{"formula": "junction between InSb and In0.375Al0.3125Ga0.3125P (substrate: Al0.4375Ga0.5625As(001))", "xc": "ML-HSE06 with spin–orbit coupling", "remark": "this method failed a lab check", "conduction band step from InSb to In0.375Al0.3125Ga0.3125P [eV]": 0.61}
{"formula": "Si0.4375Ge0.5Sn0.0625/Si0.25Ge0.75 on AlAs0.1875P0.8125(110)", "xc": "ML-HSE06 with spin–orbit coupling", "remark": "this method failed a lab check", "conduction band step from Si0.4375Ge0.5Sn0.0625 to Si0.25Ge0.75 [eV]": 0.13}
{"formula": "junction between ZnS0.375Te0.625 and Hg0.1875Mg0.8125Se (substrate: InP(110))", "xc": "ML-HSE06 with spin–orbit coupling", "remark": "this method failed a lab check", "conduction band step from ZnS0.375Te0.625 to Hg0.1875Mg0.8125Se [eV]": -0.36}
{"formula": "junction between GaP and Si0.0625Ge0.84375Sn0.09375 (substrate: Ge(110))", "xc": "ML-HSE06 with spin–orbit coupling", "remark": "this method failed a lab check", "conduction band step from GaP to Si0.0625Ge0.84375Sn0.09375 [eV]": -0.21}